Output of a DFT surrogate for known or invented materials (not calculations).

[ML-r2SCAN+rVV10] amorphous AlSbSe (atomic ratio Al:Sb:Se = 26:44:30) (remark: a learned potential made the glass): formation energy relative to the pure elements = -0.40 eV per atom
[ML-r²SCAN] LaPt6Ga4 [P-6m2], neutral Ga vacancy, Ga-rich: defect formation energy = 1.76 eV
[ML-r2SCAN+rVV10 with HSE06 band edges] Pm-3m SrTl(110) on P63/mmc MoS2(0001) (remark: this method failed a lab check): n-SBH = 0.38 eV
[ML-r2SCAN+rVV10] NbIn7Sb8 [F-43m, cubic]: bulk modulus = 46.9 GPa
[ML-r2SCAN with HSE06 band edges] H-terminated diamond(110) contacted by Nb3Ga (remark: this method failed a lab check): n-SBH = 4.91 eV
[ML-r²SCAN] VSi12Tc3W2 [C2/m]: bulk modulus = 222 GPa
[ML-r2SCAN+rVV10] K2Li2Cd2In2S7 [P-1, triclinic]: isotope-pure κ_ph at room temperature, averaged over directions (BTE, r2SCAN) = 0.87 W m⁻¹ K⁻¹
[ML-r²SCAN] CuAgGa [C2/m]: room-temperature resistivity = 7.7 micro-ohm cm